Properties predicted by machine learning for possibly hypothetical materials (not calculations):

Sr3Mg3Sn8 (Immm) / ML-r²SCAN / lowest plasma frequency 3.1 eV
SrPd5P2 (I4/mmm) / ML-r²SCAN / lowest plasma frequency 3.3 eV
orthorhombic GeSc8Sn2 (#71) / ML-r²SCAN / lowest plasma frequency 1.7 eV
tetragonal Au6GeZn (#139) / ML-r²SCAN / lowest plasma frequency 6.0 eV
monoclinic AsO3Sc6Si2 (#12) / ML-r²SCAN / lowest plasma frequency 2.1 eV
tetragonal Ba2Mn3O2Sb2 (#139) / ML-r²SCAN / lowest plasma frequency 0.4 eV
orthorhombic CoNiZr (#44) / ML-r²SCAN / lowest plasma frequency 2.2 eV
tetragonal Bi2CaSn (#122) / ML-r2SCAN+rVV10 / lowest plasma frequency 1.0 eV